Q: What does ML-r2SCAN+rVV10 with HSE06 band edges give for TaC(100)/1L PbI2 (remark: this method failed a lab check)?
A: The φ_Bn is -0.49 eV.

Q: What does ML-r2SCAN+rVV10 with HSE06 band edges give for Ti3C2Cl2/1L MoSi2N4 (remark: this method failed a lab check)?
A: The φ_Bn is 1.24 eV.

Q: What does ML-r2SCAN+rVV10 with HSE06 band edges give for Mo(111)/1L GaSe (remark: this method failed a lab check)?
A: The φ_Bn is 1.16 eV.

Task: estimate the ML-r2SCAN+rVV10 with HSE06 band edges result for TiSe2/1L arsenene (remark: this method failed a lab check).
Answer: φ_Bn 1.67 eV

Q: What does ML-r2SCAN+rVV10 with HSE06 band edges give for Td-MoTe2/1L SnO (remark: this method failed a lab check)?
A: The φ_Bn is 2.51 eV.

Q: What does ML-r2SCAN+rVV10 with HSE06 band edges give for Ni(100)/1L HfSe2 (remark: this method failed a lab check)?
A: The φ_Bn is 0.25 eV.

Task: estimate the ML-r2SCAN+rVV10 with HSE06 band edges result for monolayer GeSe on Pt3Sn(111) (remark: this method failed a lab check).
Answer: φ_Bn 1.09 eV

Task: estimate the ML-r2SCAN+rVV10 with HSE06 band edges result for CoSi2(110)/1L MoSe2 (remark: this method failed a lab check).
Answer: φ_Bn 0.68 eV

Q: What does ML-r2SCAN+rVV10 with HSE06 band edges give for NiAl(110)/1L InSe (remark: this method failed a lab check)?
A: The φ_Bn is 0.49 eV.

Task: estimate the ML-r2SCAN+rVV10 with HSE06 band edges result for graphite/1L MoSSe (S side down) (remark: this method failed a lab check).
Answer: φ_Bn 0.21 eV

Task: estimate the ML-r2SCAN+rVV10 with HSE06 band edges result for monolayer ZrSe2 on HfTe2 (remark: this method failed a lab check).
Answer: φ_Bn 0.23 eV

Task: estimate the ML-r2SCAN+rVV10 with HSE06 band edges result for ZrSiSe/1L GeSe (remark: this method failed a lab check).
Answer: φ_Bn 1.54 eV

Q: What does ML-r2SCAN+rVV10 with HSE06 band edges give for monolayer TiS3 on Y(10-10) (remark: this method failed a lab check)?
A: The φ_Bn is 0.00 eV.

Q: What does ML-r2SCAN+rVV10 with HSE06 band edges give for Zn(0001)/1L MoTe2 (remark: this method failed a lab check)?
A: The φ_Bn is 0.49 eV.

Task: estimate the ML-r2SCAN+rVV10 with HSE06 band edges result for monolayer BiOI on RhTe2 (remark: this method failed a lab check).
Answer: φ_Bn 0.19 eV

Task: estimate the ML-r2SCAN+rVV10 with HSE06 band edges result for monolayer BiOCl on Mg(0001) (remark: this method failed a lab check).
Answer: φ_Bn -0.46 eV

Q: What does ML-r2SCAN+rVV10 with HSE06 band edges give for Ru(10-10)/1L GaS (remark: this method failed a lab check)?
A: The φ_Bn is 0.90 eV.

Q: What does ML-r2SCAN+rVV10 with HSE06 band edges give for monolayer PtTe2 on Hf(10-10) (remark: this method failed a lab check)?
A: The φ_Bn is 1.27 eV.

Task: estimate the ML-r2SCAN+rVV10 with HSE06 band edges result for TiC(100)/1L GeSe (remark: this method failed a lab check).
Answer: φ_Bn 1.25 eV

Task: estimate the ML-r2SCAN+rVV10 with HSE06 band edges result for monolayer Bi2Se3 on Tl(10-10) (remark: this method failed a lab check).
Answer: φ_Bn -0.88 eV

Q: What does ML-r2SCAN+rVV10 with HSE06 band edges give for RhTe2/1L ZrS2 (remark: this method failed a lab check)?
A: The φ_Bn is 0.31 eV.

Task: estimate the ML-r2SCAN+rVV10 with HSE06 band edges result for Pb(111)/1L BiOBr (remark: this method failed a lab check).
Answer: φ_Bn -0.43 eV

Q: What does ML-r2SCAN+rVV10 with HSE06 band edges give for As(01-12)/1L PdS2 (remark: this method failed a lab check)?
A: The φ_Bn is 0.58 eV.

Task: estimate the ML-r2SCAN+rVV10 with HSE06 band edges result for Cu(100)/1L GeSe (remark: this method failed a lab check).
Answer: φ_Bn 0.81 eV